Estimated by a model fitted to DFT

* film of TiN (100) on V3B4 (112): estimated r2SCAN+rVV10 separation work 2.13 J m-2
* P42/mnm Bi2MgO6(100) on P21 HfZrO4(001) [ferroelectric hafnia (100)]: estimated r2SCAN+rVV10 separation work 1.83 J m-2
* film of CoSn (10-10) on CoPt (001): estimated r2SCAN+rVV10 separation work 3.99 J m-2
* film of V (110) on Ba3W2O9 (01-12): estimated r2SCAN+rVV10 (remark: this method failed a lab check: work of separation) separation work 1.91 J m-2